We used a machine-learned model to estimate what the named method would give for every value below; these are not calculations or measurements. Some random noise has been added.

We consider WNi₄ (relaxed from COD 1523560) on Si(100) with an interstitial palladium atom at the interface (remark: an idealized interface), for which the ML-estimated r2SCAN segregation energy is -1.6 eV.
Density functional theory with ML-estimated HSE06 puts the association energy (isolated defects minus complex) for neutral defects for interstitial C next to interstitial Cr in zinc-blende SiGe (F-43m, an ordered alloy) at about 1.8 eV.
Checked the ML-estimated HSE06 pairing energy for neutral defects (positive if bound) for the silver–silver complex (Ag_i–Ag_B) in hexagonal BN and got about 5.7 eV.
Result for a vanadium interstitial defect complexed with a P substitutional on O in rhombohedral lanthanum aluminate, ML-estimated HSE06 level, binding energy (positive if they attract) (between neutral defects): 4.4 eV.
ML-estimated r2SCAN puts the segregation energy (best interface site versus semiconductor bulk, negative values favour pile-up) for a substitutional gallium atom at the interface between CoSi₂ and Ge(100) (remark: an idealized interface) at -0.6 eV.
